Estimates, from a fitted model

ML-estimated fundamental gap [eV]:
La1.98Sr0.02CuO4, 1.94
Pb0.56Sn0.44S, 1.07
Al0.64In0.13Rh0.138Ga0.092N, 3.15
ZnCuTe0.08Se1.92, 1.30
BaHgSbS4, 2.52
BiI0.79Br0.21O [P4/nmm], 1.73
EuBiWSO9, 3.07
Ce4Se3S4, 1.32
Na6Sn2O7, 3.61
Ba0.7Cd0.3SmCuS3, 2.19
Ti0.8Si0.2O2, 3.25
Sn0.2Ge0.8Te2, 0.33
Yb0.4Al1.6O3, 4.25
Cu3NbS3.69Se0.31 [P-43m], 2.50
Ba2YInS0.15Te4.85, 1.39
Ca4BiP2I5, 1.38